Estimates, from a fitted model

Columns: ML-estimated band gap energy [electron-volts]; ML-estimated formation enthalpy [eV/atom]; ML-estimated Debye temperature Θ_D [K]
indium nickel telluride (In2NiTe4), 0.61, -0.33, 167
bismuth aluminum manganese oxide (BiAl0.79Mn0.21O3), 2.86, -2.2, 347
In0.1Cd0.9Bi0.04Se0.96, 1.63, -0.65, 177
NaCu3GeS4, 2.18, -0.57, 302
MgSe4SiSr, 3.21, -1.4, 241
Te0.92S0.08O2, 3.60, -1.2, 239
Bi3Ir2NO11, 1.32, -1.0, 256
terbium gadolinium silver telluride (Tb0.2Gd0.8Ag3Te3), 0.67, -0.65, 156
Cd2GeSe4, 1.83, -0.56, 193
aluminum iron oxide (Al1.95Fe0.05O3), 5.05, -3.4, 947
Ba6Ga2Ge0.15Sn0.85Se11, 1.99, -1.7, 194
Zn0.94Mg0.06Se, 2.74, -0.9, 273
Fe(ClO3)3, 3.00, -0.30, 266
MnBi0.2Sb0.8O3, 2.49, -1.8, 454
zinc magnesium sulfide (Zn0.07Mg0.93S), 4.97, -1.7, 512
rubidium dysprosium magnesium selenide (RbDyMgSe3), 2.84, -1.8, 201